Rough figures, taken from calculations and perturbed at random

## monoclinic HfO2, La on the Hf site next to a Li_i interstitial
approximate HSE06 results
remark: some electrons of La_Hf–Li_i(-1) may be the host's own; some electrons of La_Hf–Li_i(-2) may be the host's own
(-1/-2) level measured from the valence band maximum: 5.4 eV